Estimates for ideal, clean interfaces

{"formula": "cubic YIr2(110) with a cubic Sc3InN(110) overlayer", "xc": "ML-r2SCAN+rVV10", "work of separation [J m⁻²]": 3.6}
{"formula": "P21/m HfS3(001) on R-3m KLaO2(10-14)", "xc": "ML-r2SCAN+rVV10", "work of separation [J m⁻²]": 0.47}
{"formula": "TiSi2-type RuAl2(111) with a cubic SrHg(110) overlayer", "xc": "ML-r2SCAN+rVV10", "remark": "this method failed a lab check: work of separation", "work of separation [J m⁻²]": 1.71}
{"formula": "c-BN(110) with an orthorhombic V3B4(110) overlayer", "xc": "ML-r2SCAN+rVV10", "remark": "this method failed a lab check: work of separation", "work of separation [J m⁻²]": 2.08}
{"formula": "Cmce CoGe2(110) on P21/c Co2Al9(101)", "xc": "ML-r2SCAN+rVV10", "work of separation [J m⁻²]": 3.34}
{"formula": "tetragonal NiSi3P4(102) with an orthorhombic CaTi2O4(001) overlayer", "xc": "ML-r2SCAN+rVV10", "remark": "this method failed a lab check: work of separation", "work of separation [J m⁻²]": 1.58}
{"formula": "hexagonal Ti(10-10) with a tetragonal Ti5Se4(110) overlayer", "xc": "ML-r2SCAN+rVV10", "work of separation [J m⁻²]": 2.31}
{"formula": "Pm-3m TaIr3(110) on R-3c LaAlO3(11-20)", "xc": "ML-r2SCAN+rVV10", "remark": "this method failed a lab check: work of separation", "work of separation [J m⁻²]": 2.3}
{"formula": "tetragonal Zr3Te(110) with a CaCu5-type ThIr5(10-10) overlayer", "xc": "ML-r2SCAN+rVV10", "work of separation [J m⁻²]": 5.7}
{"formula": "orthorhombic ZnSiN2(010) with a cubic LuMg(100) overlayer", "xc": "ML-r2SCAN+rVV10", "remark": "this method failed a lab check: work of separation", "work of separation [J m⁻²]": 3.64}
{"formula": "bcc Ta(110) with a rhombohedral Ni3Se2(11-20) overlayer", "xc": "ML-r2SCAN+rVV10", "work of separation [J m⁻²]": 4.66}
{"formula": "cubic Mo3Ge(111) with a hexagonal Be(0001) overlayer", "xc": "ML-r2SCAN+rVV10", "work of separation [J m⁻²]": 3.94}
{"formula": "tetragonal Ta3B2(110) with an orthorhombic ZrSi(111) overlayer", "xc": "ML-r2SCAN+rVV10", "work of separation [J m⁻²]": 4.14}
{"formula": "cubic HfO2(110) with a tetragonal Ti3Ge(110) overlayer", "xc": "ML-r2SCAN+rVV10", "remark": "this method failed a lab check: work of separation", "work of separation [J m⁻²]": 2.19}
{"formula": "cubic ScAl3(100) with a bcc V(110) overlayer", "xc": "ML-r2SCAN+rVV10", "work of separation [J m⁻²]": 3.78}
{"formula": "L12 VRh3(100) with a tetragonal NbP(001) overlayer", "xc": "ML-r2SCAN+rVV10", "work of separation [J m⁻²]": 4.7}
{"formula": "cubic ScNiSb(110) with a cubic Nb3Sn(110) overlayer", "xc": "ML-r2SCAN+rVV10", "remark": "this method failed a lab check: work of separation", "work of separation [J m⁻²]": 3.05}
{"formula": "orthorhombic AlInN2(100) [wurtzite (11-20)] with a tetragonal Ni2B(101) overlayer", "xc": "ML-r2SCAN+rVV10", "remark": "this method failed a lab check: work of separation", "work of separation [J m⁻²]": 2.21}
{"formula": "cubic PmPo(100) with an orthorhombic BaPd(010) overlayer", "xc": "ML-r2SCAN+rVV10", "work of separation [J m⁻²]": 1.12}
{"formula": "Ru(0001) on SrO-ended SrTiO3(001) (cubic perovskite structure)", "xc": "ML-r2SCAN+rVV10", "remark": "this method failed a lab check: a work of adhesion's change between two substrates", "work of separation [J m⁻²]": 0.88}
{"formula": "tetragonal VNi3(001) with an oP10-CrB4(101) overlayer", "xc": "ML-r2SCAN+rVV10", "work of separation [J m⁻²]": 4.82}
{"formula": "R-3m KDyS2(10-14) on P4/nmm LaCuOSe(100)", "xc": "ML-r2SCAN+rVV10", "work of separation [J m⁻²]": 1.02}
{"formula": "cubic RuAl(100) with a hexagonal NbB2(10-11) overlayer", "xc": "ML-r2SCAN+rVV10", "work of separation [J m⁻²]": 5.28}
{"formula": "tetragonal Ga2AsP(001) [zincblende (100)] with a defect chalcopyrite ZnIn2Se4(100) overlayer", "xc": "ML-r2SCAN+rVV10", "work of separation [J m⁻²]": 0.8}